Properties predicted by machine learning for possibly hypothetical materials (not simulated directly)

- Cs2RbBiO3 (P213), (110) surface plane: ML-r²SCAN+rVV10 ionization potential 3.54 eV
- non-crystalline 46.2ZrO2-21.5Bi2O3-18.5Sc2O3-13.8Nb2O5 (mol%): ML-r²SCAN (remark: a learned potential made the glass) static relative permittivity 24.8
- interface of Al0.0625Ga0.9375As0.4375Sb0.5625 with InP grown on InP(001): ML-HSE06 + spin-orbit coupling (remark: this method failed a lab check) valence band offset Ev(Al0.0625Ga0.9375As0.4375Sb0.5625) − Ev(InP) 0.86 eV
- non-crystalline 61.3ZrO2-15.6La2O3-23.1SiO2 (mol%): ML-r²SCAN+rVV10 (remark: a learned potential made the glass) E 104 GPa
- ZnCN2 (I-42d), Cu on Zn's site: ML-HSE06 (remark: further charges may be stable) (+1/0) defect level above the top of the valence band 0.06 eV
- Ba2Ho(BO3)2Cl (P21/m): ML-HSE06 high-frequency dielectric constant 3.00
- YRhAl6 (P4/mmm): ML-r²SCAN predicted Eg 0.00 eV
- a-ZrO2/MgSi interface: ML-r²SCAN (remark: a learned potential made the glass) rigid work of separation 2.38 J m⁻²
- AlInAs2(100) [zincblende (110)] with an ilmenite-type CaSnO3(0001) overlayer: ML-r²SCAN+rVV10 with HSE06 band edges valence band offset Ev(CaSnO3) − Ev(AlInAs2) -1.52 eV
- MgMnBr4 (Cmcm), (021) surface: ML-r²SCAN ionization potential 6.90 eV
- Fr2Nb3F9 (C2/m), (001) surface plane: ML-r²SCAN ionization potential 3.45 eV
- TiAl3 on top of BeTe(001): ML-r²SCAN with HSE06 band edges (remark: this method failed a lab check) n-SBH 1.61 eV
- Ba3MgTaNbO9 (P3m1): ML-r²SCAN high-frequency dielectric constant ε∞ (r2SCAN) 4.36
- NiSi2(110)–1L GeS interface: ML-r²SCAN+rVV10 with HSE06 band edges (remark: this method failed a lab check) n-SBH 1.22 eV
- Mn3ZrSn2(PO4)6 (P1): ML-r²SCAN+U predicted Eg 0.35 eV
- DyNi5P2 (Immm): ML-r²SCAN (remark: 4f levels left out) predicted Eg 0.00 eV
- amorphous As53Te13Sn3S26Se5: ML-HSE06 (remark: a learned potential made the glass) predicted electronic gap not counting tail states 1.83 eV
- W(110) coating on PbWO4(001): ML-r²SCAN+rVV10 (remark: this method failed a lab check) reversible work per unit area to separate the interface into two free surfaces 1.45 J m⁻²
- MnPd4In3 (P4/mmm): ML-r²SCAN shear elastic modulus 35.1 GPa
- largely disordered Tc3Pb on amorphous ZrO2: ML-r²SCAN (remark: a learned potential made the glass; this method failed a lab check) eWF 4.24 eV
- AgCd6Al17O32 (P-42m): ML-r²SCAN shear elastic modulus 68 GPa
- Ta11Pd2Rh2 (P42/mnm), (310) surface: ML-r²SCAN surface formation energy 2.81 J m⁻²
- MgHgCd2S4 (I-42m), Li_Hg: ML-r²SCAN+rVV10 with HSE06 band edges (remark: further charges may be stable) (0/-1) defect level above the top of the valence band 0.32 eV
- a-SiO2/a-HfO2 heterostructure with a ternary oxide interlayer of 75 cation% Ta and 25 cation% Ag: ML-r²SCAN (remark: a learned potential made the glass; this method failed a lab check; the HfO2 is largely crystalline) ΔVT -0.496 V
- Ba(NH3)2Br2 (C2/m): ML-HSE06 predicted Eg 5.54 eV
- non-crystalline Al0.7Sr0.19Si0.11O0.761N0.466: ML-r²SCAN+rVV10 (remark: a learned potential made the glass) E 136 GPa
- MgNi5S (P4/mmm): ML-r²SCAN enthalpy of formation -0.20 eV atom⁻¹
- SrAlZnGaS5 (P21): ML-r²SCAN high-frequency dielectric constant ε∞ (r2SCAN) 4.77
- Al2V6Ag2Ge3Pd3 (F-43m): ML-r²SCAN shear elastic modulus 52 GPa
- Sn(SO3)2 (P21/c), neutral V_O, μ_O at the O-rich limit: ML-r²SCAN ΔEf 2.97 eV
- LaCu2(10-11)/MgAl2O4(110) Schottky contact: ML-r²SCAN+rVV10 with HSE06 band edges (remark: this method failed a lab check) n-SBH 2.77 eV
- ZrN(100)–1L SnO interface: ML-r²SCAN+rVV10 with HSE06 band edges (remark: this method failed a lab check) n-SBH 1.14 eV